Surrogate-model predictions

LaRu$_{2}$(110) on Al(111)
functional: estimated r2SCAN+rVV10
ideal work of separation: 3.37 J/m²

Pm-3m YZn(111) on Pnma MgB4(100)
functional: estimated r2SCAN+rVV10
remark: this method failed a lab check: work of separation
ideal work of separation: 2.67 J/m²

CoGe$_{2}$(201) on AlInN$_{2}$(100) [wurtzite (11-20)]
functional: estimated r2SCAN+rVV10
remark: this method failed a lab check: work of separation
ideal work of separation: 1.77 J/m²

WC(10$\bar{1}$0) on V$_{3}$Si(100)
functional: estimated r2SCAN+rVV10
ideal work of separation: 5.33 J/m²

Ta$_{3}$B$_{2}$(111) on LaSeF(10$\bar{1}$2)
functional: estimated r2SCAN+rVV10
remark: this method failed a lab check: work of separation
ideal work of separation: 1.91 J/m²

Cmcm SrSn(010) on Pnma Li3PO4(100)
functional: estimated r2SCAN+rVV10
remark: this method failed a lab check: work of separation
ideal work of separation: 0.74 J/m²

Pnma FeB(210) on P63mc KSnAs(10-10)
functional: estimated r2SCAN+rVV10
remark: this method failed a lab check: work of separation
ideal work of separation: 1.05 J/m²

Ni$_{3}$Ge(110) on ScNbO$_{4}$(010)
functional: estimated r2SCAN+rVV10
remark: this method failed a lab check: work of separation
ideal work of separation: 1.6 J/m²

HoTl(100) on Cu$_{6}$Sn$_{5}$(001)
functional: estimated r2SCAN+rVV10
ideal work of separation: 2.82 J/m²

P63/mmc PtSn(10-11) on Pnnm CuSe2(010)
functional: estimated r2SCAN+rVV10
ideal work of separation: 1.3 J/m²

P63/mmc NbSe2(0001) on F-43m GaSb(110)
functional: estimated r2SCAN+rVV10
remark: this method failed a lab check: work of separation
ideal work of separation: 0.41 J/m²

Pt$_{3}$Ge$_{2}$(101) on Pt$_{2}$Si(101)
functional: estimated r2SCAN+rVV10
ideal work of separation: 2.41 J/m²

Nb$_{2}$O$_{5}$(001) on ZrS$_{2}$(0001)
functional: estimated r2SCAN+rVV10
ideal work of separation: 0.24 J/m²

InI(010) on NaBiO$_{3}$(0001)
functional: estimated r2SCAN+rVV10
ideal work of separation: 0.5 J/m²

ScNi$_{2}$(111) on Ta$_{4}$AlC$_{3}$(0001)
functional: estimated r2SCAN+rVV10
ideal work of separation: 4.88 J/m²

Mg-ended KMgF$_{3}$(001)–Pd(111) interface
functional: estimated r2SCAN+rVV10
remark: this method failed a lab check: a work of adhesion's change between two substrates
ideal work of separation: 0.62 J/m²

Cmcm YGe(111) on P-6m2 WN(0001)
functional: estimated r2SCAN+rVV10
ideal work of separation: 3.78 J/m²

Fd-3m SrPd2(111) on R-3c NdAlO3(10-11)
functional: estimated r2SCAN+rVV10
remark: this method failed a lab check: work of separation
ideal work of separation: 1.44 J/m²

bcc W(110) on BaCl$_{2}$(001)
functional: estimated r2SCAN+rVV10
remark: this method failed a lab check: work of separation
ideal work of separation: 0.66 J/m²

I-42d MgSiAs2(001) on Pbca PdSe2(001)
functional: estimated r2SCAN+rVV10
ideal work of separation: 0.82 J/m²

Fm-3m Ir(100) on P4/mmm MnPd(101)
functional: estimated r2SCAN+rVV10
ideal work of separation: 4.63 J/m²

Fm-3m PbSe(100) on Fm-3m NiO(100)
functional: estimated r2SCAN+rVV10
ideal work of separation: 0.77 J/m²

BPO$_{4}$(100) on InSb(100)
functional: estimated r2SCAN+rVV10
ideal work of separation: 0.25 J/m²

NaI(100) on ZnSe(100)
functional: estimated r2SCAN+rVV10
ideal work of separation: 0.27 J/m²

I-42d ZnSnSb2(100) on Pnma YF3(010)
functional: estimated r2SCAN+rVV10
ideal work of separation: 0.19 J/m²

NiAs(10$\bar{1}$0) on HfMo$_{2}$(100)
functional: estimated r2SCAN+rVV10
ideal work of separation: 3.93 J/m²

In(110) on trigonal GeO$_{2}$(10$\bar{1}$1)
functional: estimated r2SCAN+rVV10
remark: this method failed a lab check: work of separation
ideal work of separation: 1.54 J/m²

hexagonal Co(0001) on HfGe$_{2}$(010)
functional: estimated r2SCAN+rVV10
ideal work of separation: 3.64 J/m²

Sb$_{2}$Te(0001) on Nb$_{2}$AlC(0001)
functional: estimated r2SCAN+rVV10
ideal work of separation: 2.23 J/m²

Fd-3m La2Hf2O7(110) on Fm-3m Cs2PbCl6(110)
functional: estimated r2SCAN+rVV10
ideal work of separation: 0.65 J/m²

TbMg(100) on ZrPtGe(001)
functional: estimated r2SCAN+rVV10
ideal work of separation: 3.24 J/m²

Ti(0001) on CoGa(111)
functional: estimated r2SCAN+rVV10
ideal work of separation: 5.19 J/m²